Estimated by a model fitted to DFT

According to ML-r2SCAN+rVV10, AlGaAs2 (100) [P-4m2] [zincblende (110)]/ZnIn2Se4 (100) [I-4] has a work of separation of 0.62 J/m2.

According to ML-r2SCAN+rVV10, Pnma SrHfO3(001) on Pm-3m CsPbBr3(110) has a work of separation of 0.97 J/m2.

According to ML-r2SCAN+rVV10, ZrCoBi (100) [F-43m]/ZnIn2Te4 (100) [I-4] has a work of separation of 1.39 J/m2.

At the ML-r2SCAN+rVV10 level, SrTiO3 (110) [Pm-3m]/ZrSe3 (001) [P21/m] shows a work of separation of 0.37 J/m2.

At the ML-r2SCAN+rVV10 level, NiSb2 (101) [Pnnm]/MnAl (001) [P4/mmm] shows a work of separation of 2.45 J/m2.

According to ML-r2SCAN+rVV10, YGe3 (010) [Cmcm]/Hf3Ge2 (110) [P4/mbm] has a work of separation of 2.99 J/m2.

At the ML-r2SCAN+rVV10 level, Y2O3 (110) [Ia-3]/GdAlO3 (100) [Pnma] shows a work of separation of 2.06 J/m2.

At the ML-r2SCAN+rVV10 level, LaAlO3 (100) [Pm-3m]/Ag2ZnSnS4 (001) [I-42m] shows a work of separation of 0.94 J/m2.

According to ML-r2SCAN+rVV10, MnPt (101) [P4/mmm]/Re (0001) [P63/mmc] has a work of separation of 4.64 J/m2.

At the ML-r2SCAN+rVV10 level, MgAg (100) [Pm-3m]/CuInO2 (01-12) [R-3m] (remark: this method failed a lab check: work of separation) shows a work of separation of 1.55 J/m2.

At the ML-r2SCAN+rVV10 level, P42/nmc ZrO2(001) on Fm-3m KH(100) shows a work of separation of 0.33 J/m2.

At the ML-r2SCAN+rVV10 level, Pm-3n V3Sb(110) on Pnma ScAlO3(100) (remark: this method failed a lab check: work of separation) shows a work of separation of 2.72 J/m2.

According to ML-r2SCAN+rVV10, Au (110) [Fm-3m]/AgAlSe2 (101) [I-42d] (remark: this method failed a lab check: work of separation) has a work of separation of 1.14 J/m2.

At the ML-r2SCAN+rVV10 level, NiAs (10-10) [P63/mmc]/Tc (0001) [P63/mmc] shows a work of separation of 3.08 J/m2.

At the ML-r2SCAN+rVV10 level, SrO2 (001) [I4/mmm]/ZnO (10-10) [P63mc] shows a work of separation of 0.74 J/m2.

According to ML-r2SCAN+rVV10, Ti5Si3 (0001) [P63/mcm]/BaMg2Bi2 (0001) [P-3m1] (remark: this method failed a lab check: work of separation) has a work of separation of 1.67 J/m2.

At the ML-r2SCAN+rVV10 level, Na (110) [Im-3m]/Fe3C (010) [Pnma] shows a work of separation of 1.3 J/m2.

According to ML-r2SCAN+rVV10, MoP2 (010) [Cmc21]/PbSe (100) [Fm-3m] (remark: this method failed a lab check: work of separation) has a work of separation of 0.6 J/m2.

According to ML-r2SCAN+rVV10, ZrMo2 (110) [Fd-3m]/Ti2O3 (01-12) [R-3c] has a work of separation of 2.65 J/m2.

According to ML-r2SCAN+rVV10, Pm-3m Ti3AlC(100) on I4/mcm W2B(211) has a work of separation of 4.78 J/m2.

At the ML-r2SCAN+rVV10 level, TbZn (110) [Pm-3m]/AgSbF6 (110) [Ia-3] (remark: this method failed a lab check: work of separation) shows a work of separation of 4.06 J/m2.

According to ML-r2SCAN+rVV10, Fe (110) [Im-3m]/ZrSiS (001) [P4/nmm] has a work of separation of 1.92 J/m2.

At the ML-r2SCAN+rVV10 level, MgMoN2 (0001) [P63/mmc]/SnO2 (100) [P42/mnm] shows a work of separation of 2.4 J/m2.

At the ML-r2SCAN+rVV10 level, In (101) [I4/mmm]/Ti3AlN (110) [Pm-3m] shows a work of separation of 2.84 J/m2.

At the ML-r2SCAN+rVV10 level, BaSe (100) [Fm-3m]/AgI (110) [F-43m] shows a work of separation of 0.4 J/m2.

At the ML-r2SCAN+rVV10 level, ZnTe (100) [F-43m]/Mg3NF3 (100) [Pm-3m] shows a work of separation of 0.84 J/m2.

At the ML-r2SCAN+rVV10 level, Ir (110) [Fm-3m]/W5Si3 (110) [I4/mcm] shows a work of separation of 5.61 J/m2.

At the ML-r2SCAN+rVV10 level, Cu (110) [Fm-3m]/MoTe2 (001) [P21/m] shows a work of separation of 1.26 J/m2.

According to ML-r2SCAN+rVV10, CoGa (110) [Pm-3m]/BaZrO3 (110) [Pm-3m] (remark: this method failed a lab check: work of separation) has a work of separation of 1.28 J/m2.

At the ML-r2SCAN+rVV10 level, Pnma CoB(110) on Fd-3m Si(100) (remark: this method failed a lab check: work of separation) shows a work of separation of 3.69 J/m2.

At the ML-r2SCAN+rVV10 level, TaB2 (10-11) [P6/mmm]/MgWO4 (010) [P2/c] (remark: this method failed a lab check: work of separation) shows a work of separation of 0.56 J/m2.

According to ML-r2SCAN+rVV10, Fm-3m InTe(100) on P63/mmc V2AlC(10-10) has a work of separation of 1.09 J/m2.